Neural-network predictions for possibly hypothetical materials (not first-principles results).

When NiAsAu (Pmn2$_1$) is calculated with ML-r²SCAN, the transverse speed of sound is 1.7 km/s. We ran ML-r²SCAN on KInPt$_3$O$_8$ (Cm) and found that its electron density-of-states effective mass is 5 m_e. When Sr3Ga2Se6 (P21) is calculated with ML-r2SCAN+rVV10, the estimated E$_g$ (direct) is 2.4 eV. When Rb$_2$La$_6$Zn$_3$InO$_6$ (I4$_1$/a) is calculated with ML-r²SCAN, the density is 5.5 g/cc.